A fitted model's guesses (not simulated directly).

ML-r2SCAN meta-GGA gives orthorhombic Au5Pt (space group Cmmm, No. 65) a free-carrier plasma frequency of 6.98 eV. ML-r2SCAN meta-GGA predicts that monoclinic Bi2PdNiMg (space group P21/m, No. 11) has an electrical resistivity at 300 K of 29.8 μΩ-cm. an ML model of a dielectric-dependent hybrid with spin–orbit coupling gives the interface of PbGe0.75Ti0.25O3 with Pb0.5Ba0.5TiO3 grown on KTaO3(001) (remark: this method failed a lab check) a conduction band step from PbTi0.25Ge0.75O3 to Ba0.5Pb0.5TiO3 of -0.04 eV. ML-r2SCAN with hybrid band edges gives amorphous Pr0.9Sc0.1O1.5 on ML WS2 (remark: a learned potential made the glass; this method failed a lab check; 4f levels left out) an electron barrier height of 3.26 eV. ML-r2SCAN+rVV10 predicts that the CuZn (110)/Nb2O5 (111) interface (remark: this method failed a lab check) has an interfacial work of separation of 0.74 J m-2. ML-r2SCAN+rVV10 with HSE06 band edges gives the cubic GaP (110)/monoclinic Cu2SiS3 (010) interface a valence band step from Cu2SiS3 to GaP of -0.10 eV. ML-r2SCAN meta-GGA gives Ca5HfPt4O14 (space group Pm) a mh* of 2.24 m_0. ML-r2SCAN meta-GGA predicts that triclinic C7H9FN2O2 (space group P-1, No. 2) has a CBM effective mass of 6.1 m_0.